At the ML-DFT (r2SCAN) level, a neutral silver-site vacancy in Ca8MgAg2 [Immm] (silver-rich environment) shows a defect formation enthalpy ΔH_f of 1.00 eV.
At the ML-DFT (r2SCAN) level, a neutral Zn vacancy in Co3Pd4Zn4 [Immm] (Zn-rich) shows a defect formation enthalpy ΔH_f of 1.54 eV.
At the ML-r2SCAN+U level, a neutral oxygen-site vacancy in La2MnSrO6 [P2_1/c] (oxygen-rich environment) shows a defect formation enthalpy ΔH_f of 4.01 eV.
According to ML-DFT (r2SCAN), a neutral Tl vacancy in TlPbZrTaO6 [P-4] (Tl-rich) has a defect formation enthalpy ΔH_f of 1.86 eV.
At the ML-DFT (r2SCAN) level, a neutral barium-site vacancy in Ba3Sn2O7 [Fmm2] (barium-rich environment) shows a defect formation enthalpy ΔH_f of 9.28 eV.
According to ML-DFT (r2SCAN), a neutral cobalt-site vacancy in RhCoS4 [P2_1/c] (cobalt-rich environment) has a defect formation enthalpy ΔH_f of 1.14 eV.
At the ML-DFT (r2SCAN) level, a neutral oxygen-site vacancy in La5Si3O [P6_3/mcm] (oxygen-rich environment) shows a defect formation enthalpy ΔH_f of 6.10 eV.
According to ML-DFT (r2SCAN), a neutral strontium-site vacancy in SrTm2O4 [Pnma] (strontium-rich environment) has a defect formation enthalpy ΔH_f of 8.51 eV.
According to ML-DFT (r2SCAN), a neutral oxygen-site vacancy in NbMo2O8 [C2/m] (oxygen-rich environment) has a defect formation enthalpy ΔH_f of 3.90 eV.
At the ML-DFT (r2SCAN) level, a neutral platinum-site vacancy in Mo3Pt [Pm-3n] (platinum-rich environment) shows a defect formation enthalpy ΔH_f of 3.82 eV.
According to ML-DFT (r2SCAN), a neutral gold-site vacancy in Pd4Ag7Au [P1] (gold-rich environment) has a defect formation enthalpy ΔH_f of 1.19 eV.
According to ML-r2SCAN+rVV10, a neutral barium-site vacancy in Ba8As5Br [I-4] (barium-rich environment) has a defect formation enthalpy ΔH_f of 3.85 eV.
According to ML-r2SCAN+rVV10, a neutral germanium-site vacancy in Ba3GeO [Pm-3m] (germanium-rich environment) has a defect formation enthalpy ΔH_f of 2.89 eV.
At the ML-r2SCAN+rVV10 level, a neutral sulfur-site vacancy in Sb3Te2S2 [C2/m] (sulfur-rich environment) shows a defect formation enthalpy ΔH_f of 0.97 eV.
According to ML-r2SCAN+rVV10, a neutral copper-site vacancy in Cu3NbTe4 [P-43m] (copper-rich environment) has a defect formation enthalpy ΔH_f of 0.93 eV.
According to ML-DFT (r2SCAN), a neutral S vacancy in Be4Co4TeS7 [P6322] (S-rich) has a defect formation enthalpy ΔH_f of 3.53 eV.